Machine-learning estimates, not calculations

ML-estimated r²SCAN+rVV10 predicts that P42/mnm TaO2(100) on Pa-3 PdAs2(111) has an ideal work of separation of 1.11 J m-2.